Estimated by a model fitted to DFT

Task: estimate the estimated r2SCAN+rVV10 result for ZrCoBi (110) grown on Xe (110).
Answer: work per unit area to separate the interface into two free surfaces 0.25 J/m²

Task: estimate the estimated r2SCAN+rVV10 result for Zr (0001) grown on CuAl2 (211).
Answer: work per unit area to separate the interface into two free surfaces 3.45 J/m²

Q: What does estimated r2SCAN+rVV10 give for ZrMo2 (111) grown on Nb2Se (100)?
A: The work per unit area to separate the interface into two free surfaces is 3.13 J/m².

Q: What does estimated r2SCAN+rVV10 give for I4/m Ta4N5(001) on Im-3m Nb(110)?
A: The work per unit area to separate the interface into two free surfaces is 3.87 J/m².

Q: What does estimated r2SCAN+rVV10 give for Cu2ZnSnSe4 (001) grown on K2MgH4 (001)?
A: The work per unit area to separate the interface into two free surfaces is 0.88 J/m².

Q: What does estimated r2SCAN+rVV10 give for Cu (001) in contact with Ga2O3 (0001) (corundum structure) (remark: this method failed a lab check: a work of adhesion's change between two substrates)?
A: The reversible work per unit area to separate the interface into two free surfaces is 1.43 J/m².

Task: estimate the estimated r2SCAN+rVV10 result for Ni3Si (111) grown on V6C5 (0001).
Answer: work per unit area to separate the interface into two free surfaces 5.08 J/m²

Task: estimate the estimated r2SCAN+rVV10 result for I4/mcm Hf2Ge(101) on Fm-3m SrS(100) (remark: this method failed a lab check: work of separation).
Answer: work per unit area to separate the interface into two free surfaces 1.09 J/m²

Q: What does estimated r2SCAN+rVV10 give for NbP (001) grown on BaMg2Bi2 (10-11) (remark: this method failed a lab check: work of separation)?
A: The work per unit area to separate the interface into two free surfaces is 1.73 J/m².

Q: What does estimated r2SCAN+rVV10 give for ThSe (100) grown on LaAsTe (101) (remark: this method failed a lab check: work of separation)?
A: The work per unit area to separate the interface into two free surfaces is 0.89 J/m².

Q: What does estimated r2SCAN+rVV10 give for TmAu (110) grown on ZrTe (10-10)?
A: The work per unit area to separate the interface into two free surfaces is 1.4 J/m².

Task: estimate the estimated r2SCAN+rVV10 result for Ir (111) in contact with Ta2B (101) (CuAl2 type) (remark: this method has passed no lab check, and failed one on pairs that react).
Answer: reversible work per unit area to separate the interface into two free surfaces 5.41 J/m²

Q: What does estimated r2SCAN+rVV10 give for R-3m Ba3Nb2O8(01-12) on Fd-3m CoCr2O4(110)?
A: The work per unit area to separate the interface into two free surfaces is 1.67 J/m².

Task: estimate the estimated r2SCAN+rVV10 result for TaSi2 (0001) grown on HfTe3 (001).
Answer: work per unit area to separate the interface into two free surfaces 1.38 J/m²

Task: estimate the estimated r2SCAN+rVV10 result for NdCd (110) grown on Ca3BiN (110) (remark: this method failed a lab check: work of separation).
Answer: work per unit area to separate the interface into two free surfaces 1.33 J/m²

Task: estimate the estimated r2SCAN+rVV10 result for PdCoO2 (0001) grown on HfH2 (112).
Answer: work per unit area to separate the interface into two free surfaces 4.71 J/m²

Task: estimate the estimated r2SCAN+rVV10 result for I-42d CuInSe2(101) on Ibam Ba2ZnBi2(011).
Answer: work per unit area to separate the interface into two free surfaces 1.02 J/m²

Q: What does estimated r2SCAN+rVV10 give for Zr3O (10-11) grown on ZrH2 (101)?
A: The work per unit area to separate the interface into two free surfaces is 2.37 J/m².

Task: estimate the estimated r2SCAN+rVV10 result for P6422 TaSi2(0001) on P-3m1 SrZn2As2(0001) (remark: this method failed a lab check: work of separation).
Answer: work per unit area to separate the interface into two free surfaces 1.61 J/m²

Task: estimate the estimated r2SCAN+rVV10 result for Pd3Sn (100) grown on HfPdSn (100) (remark: this method failed a lab check: work of separation).
Answer: work per unit area to separate the interface into two free surfaces 3.61 J/m²

Q: What does estimated r2SCAN+rVV10 give for P3221 CaIr2P2(10-10) on F-43m CdTe(110)?
A: The work per unit area to separate the interface into two free surfaces is 0.97 J/m².

Task: estimate the estimated r2SCAN+rVV10 result for MnPt (110) grown on LiPb (11-20).
Answer: work per unit area to separate the interface into two free surfaces 2.09 J/m²

Task: estimate the estimated r2SCAN+rVV10 result for Nb4O5 (100) grown on Ca4P2O (110) (remark: this method failed a lab check: work of separation).
Answer: work per unit area to separate the interface into two free surfaces 1.46 J/m²

Task: estimate the estimated r2SCAN+rVV10 result for PdAs2 (111) grown on LiGa (111).
Answer: work per unit area to separate the interface into two free surfaces 2.01 J/m²

Q: What does estimated r2SCAN+rVV10 give for Bi2Ir2O7 (111) grown on IrGe4 (0001)?
A: The work per unit area to separate the interface into two free surfaces is 2.1 J/m².

Task: estimate the estimated r2SCAN+rVV10 result for α-W (111) grown on Co2MnSi (111).
Answer: work per unit area to separate the interface into two free surfaces 5.22 J/m²

Q: What does estimated r2SCAN+rVV10 give for Os (0001) in contact with Zr-terminated ZrB2 (0001) (aluminium diboride type) (remark: this method has passed no lab check, and failed one on pairs that react)?
A: The reversible work per unit area to separate the interface into two free surfaces is 5.55 J/m².

Task: estimate the estimated r2SCAN+rVV10 result for Mg (10-11) grown on TiO2 (101) [I41/amd] (remark: this method failed a lab check: work of separation).
Answer: work per unit area to separate the interface into two free surfaces 1.46 J/m²

Q: What does estimated r2SCAN+rVV10 give for In (101) grown on ScSe (100)?
A: The work per unit area to separate the interface into two free surfaces is 0.87 J/m².

Q: What does estimated r2SCAN+rVV10 give for HfTe3 (001) grown on CsCuO (010) (remark: this method failed a lab check: work of separation)?
A: The work per unit area to separate the interface into two free surfaces is 0.43 J/m².

Task: estimate the estimated r2SCAN+rVV10 result for ZnGeAs2 (110) grown on Co3O4 (110).
Answer: work per unit area to separate the interface into two free surfaces 1.72 J/m²

Task: estimate the estimated r2SCAN+rVV10 result for TiSb2 (112) grown on TaBO4 (100) (remark: this method failed a lab check: work of separation).
Answer: work per unit area to separate the interface into two free surfaces 1.51 J/m²